formula  method  remark  valence band discontinuity ΔEv (positive if higher in Si0.34375Ge0.65625) [eV]
Si0.34375Ge0.65625/Si0.875Sn0.125 on Ge(110)  ML-HSE06 with spin–orbit coupling  this method failed a lab check  0.2